Estimated by a model fitted to DFT

| Crystal | Symmetry | Case | Functional | Result |
|---|---|---|---|---|
| o-HfO2 | Pca21 | nearest-neighbor pair of tantalum substituting for hafnium and phosphorus in place of one hafnium atom | surrogate HSE06 | association energy for P_Hf(+1) + Ta_Hf(+1) → P_Hf–Ta_Hf(+2) 0.31 eV |
| silicon | - | nearest-neighbor pair of an extra, interstitial sodium atom and a lithium interstitial | ML-predicted HSE06 | energy released by the reaction Li_i(+1) + Na_i(+1) + 2 e⁻ → Li_i–Na_i(0) 0 eV |
| alpha-GaN | - | nearest-neighbour pair of Ca on the Ga sublattice and N at an interstitial site | ML-estimated HSE06 | binding energy for Ca_Ga(-1) + N_i(0) → Ca_Ga–N_i(-1) 0.42 eV |
| β-Si3N4 | - | complex of Sn substituting for Si and one Sn atom in place of a host Si atom at nearest-neighbour separation | ML-HSE06 | binding energy (positive if they attract) (Fermi level at mid-gap) -0.18 eV |
| bulk hexagonal BN | - | Mn occupying one B site in the first coordination shell of substitutional Sc on the B site | ML-estimated HSE06 | complex binding energy with E_F at mid-gap 0.67 eV |
| wurtzite ZnO | P63mc | Ag occupying one Zn site and the Mo_Zn substitutional defect on neighbouring sites | ML-predicted HSE06 | binding energy at E_F = the valence band's top 0.02 eV |
| anatase (TiO2) | - | boron at a titanium site paired with substitutional antimony on the titanium sublattice | ML-estimated HSE06 | energy released by the reaction B_Ti(0) + Sb_Ti(+1) → B_Ti–Sb_Ti(+1) 0.22 eV |
| 4H-SiC | P63mc | nearest-neighbour pair of an empty Si lattice site and the Au-on-Si substitution | estimated HSE06 | binding energy evaluated at the conduction band's bottom -1.58 eV |
| bixbyite indium(III) oxide | - | Cr interstitial adjacent to a vanadium interstitial | surrogate HSE06 | complex binding energy ((Cr_i–vanadium_i) (q = +1) from Cr_i (q = 0) + vanadium_i (q = +1), energy cost of separating the pair) 0.89 eV |
| InGaZnO4 | P2/m | nearest-neighbour configuration of an interstitial O atom and Lu on the Zn sublattice, an ordered alloy | ML-estimated HSE06 | binding energy in the neutral charge state 0.64 eV |
| monoclinic ZrO2 | - | substitutional Li on the Zr site directly beside F on the O sublattice | ML-HSE06 | binding energy (Fermi level at mid-gap) 1.25 eV |
| hafnon, HfSiO4 | - | Lu-on-Si substitution with Te at a site normally held by O as its nearest neighbour | estimated HSE06 | defect-pair binding energy for Lu_Si(0) + Te_O(+3) → Lu_Si–Te_O(+3) 3.63 eV |
| zinc-blende InP | F-43m | complex of the Sr-on-In substitution and the Zn-on-In substitution at nearest-neighbour separation | ML-predicted HSE06 | fixed-charge binding energy for Sr_In(+1) + Zn_In(-1) → Sr_In–Zn_In(0) 0.56 eV |
| zinc-blende CdTe | F-43m | interstitial Co next to interstitial O | ML-HSE06 | binding energy (positive if they attract) (Co_i(+2) + O_i(0) → Co_i–O_i(+2)) 0.22 eV |
| β-Ga2O3 | - | extra, interstitial Ga atom next to interstitial Ni | ML-estimated HSE06 | binding energy evaluated at the host's own trapped hole's level -1.7 eV |
| α-Al2O3 | - | Cu_i defect with interstitial O as its nearest neighbour | estimated HSE06 | binding energy for E_F pinned at the valence band's top -0.92 eV |
| rutile GeO2 | - | Mg on the Ge sublattice immediately neighbouring the Li-on-Ge substitution | ML-estimated HSE06 | energy released by the reaction Li_Ge(-1) + Mg_Ge(-2) → Li_Ge–Mg_Ge(-3) 0.07 eV |
| zinc-blende GaAs | - | Si_As-Be_i pair | ML-predicted HSE06 | Fermi-level-dependent binding energy at the valence band's top 0.95 eV |
| bulk 2H-WSe2 | - | Ge atom occupying a W site beside Ge substituting for W | ML-HSE06 | energy gain upon Ge_W(-1) + Ge_W(-1) → Ge_W–Ge_W(-2) -0.14 eV |
| diamond-cubic Ge | Fd-3m | nearest-neighbor pair of a Cr interstitial and As at a Ge site | ML-estimated HSE06 | binding energy of the complex formed via As_Ge(+1) + Cr_i(0) → As_Ge–Cr_i(+1) 0.24 eV |
| Si2N2O | Cmc21 | complex of I replacing a N atom and a H atom at an interstitial site | ML-HSE06 | reaction energy gain for I_N(+2) + H_i(+1) → I_N–H_i(+3) -0.99 eV |
| wurtzite AlN | P63mc | Fe substituting for Al next to a Sc atom occupying an Al site | ML-estimated HSE06 | binding energy (positive if they attract) (Fe_Al(+1) + Sc_Al(0) → Fe_Al–Sc_Al(+1)) 0.12 eV |
| α-quartz SiO2 | - | nearest-neighbor pair of a sodium atom at an interstitial site and phosphorus in place of one oxygen atom | surrogate HSE06 | binding energy (positive if they attract) (Fermi level at the valence band's top) -1.44 eV |
| HfZrO4 | Pc | vacant O site and Ag at a site normally held by Hf side by side, an ordered alloy | ML-estimated HSE06 | binding energy (positive if they attract) (between neutral defects) 7.03 eV |
| bulk 2H-WS2 | - | 1NN complex of Ba at a site normally held by W with B at a site normally held by W | surrogate HSE06 | binding energy of the neutral pair 2.06 eV |
| bixbyite Y2O3 | - | N occupying one O site and K substituting for Y side by side | ML-HSE06 | binding energy of the neutral pair 3.15 eV |
| cubic ZnSe | - | first-neighbour pair formed by substitutional Sr on the Zn site and the Cu-on-Zn substitution | ML-estimated HSE06 | neutral complex dissociation energy 0.18 eV |
| diamond | - | Si_C-Ni_i pair | ML-HSE06 | binding energy (positive if they attract) (between neutral defects) 0.25 eV |